Estimates, from a fitted model

The ML-estimated direct band gap of Sn$_{0.81}$In$_{0.19}$S is of order 1.06 electron volts.
AgHfKS$_3$ features an ML-estimated direct bandgap of 2.31 electronvolts.
Furthermore, BiS0.95Te0.05Br exhibits an ML-estimated direct gap of 2.13 eV.